Surrogate-model predictions

Crystal & Case & Method & Result \\
\hline
rutile SnO$_{2}$ & B$_\text{Sn}$–Nb$_\text{Sn}$ & ML-estimated HSE06 hybrid DFT & E$_{bind}$ (neutral pair from neutral constituents, > 0 is attractive) 2.67 eV \\
rhombohedral YOF & Cr$_\text{i}$ diffusion, q = +3 & ML-predicted HSE06 hybrid DFT & migration barrier 2.34 eV \\
baddeleyite (ZrO$_{2}$) & Lu$_\text{Zr}$–Na$_\text{i}$ & estimated HSE06 hybrid DFT & E$_{bind}$ (neutral pair from neutral constituents, > 0 is attractive) 4.92 eV \\
baddeleyite-type HfO$_{2}$ & Lu$_\text{Hf}$–Si$_\text{O}$ & estimated HSE06 hybrid DFT & E$_{bind}$ ((Lu$_\text{Hf}$–Si$_\text{O}$)$^{+}$ formed from Lu$_\text{Hf}^{-}$ + Si$_\text{O}^{2+}$, > 0 is attractive) 0.9 eV \\